Values estimated by a neural network for possibly hypothetical materials (not simulated directly)

[ML-r2SCAN+rVV10] CuAu(101)/Sr3GeO(010) junction: interface dipole = 2.66 eV
[ML-r2SCAN+rVV10] CaTe(100)/CuInS2(110) junction: interface dipole = -1.08 eV